Rough figures, taken from calculations and perturbed at random.

Q: What is the approximate r2SCAN+rVV10 work of separation for the N-terminated ε-Fe2N-type Ta2N (−12−11)/Cu3Au (111) interface? A: 2.58 J/m2.
According to approximate r2SCAN+rVV10, the work of separation for Os(0001) on CdF2(110) (fluorite structure) (remark: this method failed a lab check: a work of adhesion's change between two substrates) equals 1.5 J/m2.
The approximate r2SCAN+rVV10 prediction for the work of separation of PtTe (0001) [R-3m]/Ga2O3 (0001) [R-3c] (remark: this method failed a lab check: work of separation) is 0.03 J/m2.
[approximate r2SCAN+rVV10] The work of separation for CuTe (001) [Pmmn]/As2Se3 (010) [P21/c] (remark: this method failed a lab check: work of separation) is 0.4 J/m2.
Modelling ZnSe (110) [F-43m]/La2O3 (110) [Ia-3] with approximate r2SCAN+rVV10, one finds that the work of separation is 1.37 J/m2.
Our approximate r2SCAN+rVV10 estimate of the work of separation for Pd4Se (100) [P-421c]/AlGaAs2 (100) [P-4m2] [zincblende (110)] (remark: this method failed a lab check: work of separation) is about 2.18 J/m2.
Approximate r2SCAN+rVV10 work of separation for Ni2Ge (001) [Pnma]/Ba2ZrS4 (001) [I4/mmm] (remark: this method failed a lab check: work of separation): about 0.94 J/m2.
The approximate r2SCAN+rVV10 functional places the work of separation for the rock salt-type HfN (110)/NiAl (110) interface at about 3.53 J/m2.
The short answer is that the approximate r2SCAN+rVV10 work of separation for the Co2Si-type Ni2Si (100)/Cu (001) interface is 3.6 J/m2.
